Values estimated by a neural network for possibly hypothetical materials (not first-principles results):

According to ML-r²SCAN, BaGaAl44Si14 (P4/m) has a calculated density of 2.89 g cm⁻³.
At the ML-r2SCAN+rVV10 shifted to the HSE06 gap level, RbNa2As2S7 (#4) shows a direct absorption onset at α = 1 μm⁻¹ of 2.61 eV.